Machine-learning estimates, not calculations

Calculations on face-centered cubic platinum(110) on hexagonal niobium gallium carbide (0001) with ML-predicted r2SCAN+rVV10 yield an ideal work of separation of 6.06 J/m2.